README: all listed values are machine-learned estimates of what the stated method would give and should not be cited as calculations or measurements. Some random noise has been added.

This section concerns the Au(001)/TiSi(110) (FeB structure) junction incorporating nitrogen at a coverage of 1.08 ML (remark: not checked against measurements), whose relaxed separation work (lower of the values for leaving the impurity on the film or on the substrate) in surrogate r2SCAN is about 1.3 J m⁻².
This section concerns Cu(111) on LiNbO3(11-20) (lithium niobate structure) with 7.3e14 atoms/cm² of chromium trapped beneath the film (remark: this method failed a lab check: a work of adhesion's change between two substrates), whose separation energy per unit area (after relaxation, impurity kept on the side that minimizes the energy) in surrogate r2SCAN+rVV10 is 1.66 J m⁻².
The table lists the surrogate r2SCAN relaxed separation work for an overlayer of Ni(111) on TiO2(101) (rutile structure) with 0.40 ML of zirconium at the buried interface (remark: not checked against measurements) as about 2.78 J m⁻².
The surrogate r2SCAN data give the film-substrate work of separation (including relaxation, with the impurity remaining on the surface where it is more stable) for a layer of TiAl(101) on a substrate of La2SiO5(-101) (X1 oxyorthosilicate structure) with 1.0e15 atoms/cm² of fluorine sandwiched between them (remark: not checked against measurements) as 0.3 J m⁻².
The value we adopt for the surrogate r2SCAN+rVV10 interfacial work of separation (both surfaces relaxed, impurity retained by the one that binds it more strongly) of Ag(111) on Hf-ended HfB2(0001) (aluminium diboride structure) with a sheet density of 1.3e15 carbon atoms per cm² where the two meet (remark: this method has passed no lab check, and failed one on pairs that react) is about 1.58 J m⁻².
The surrogate r2SCAN+rVV10 number for the relaxed work of adhesion of a layer of Ta(110) on a substrate of ZrN(001) (rock salt structure) with sulfur impurities at 8.6e14 cm⁻² sandwiched between them (remark: this method has passed no lab check, and failed one on pairs that react) is 1.9 J m⁻².
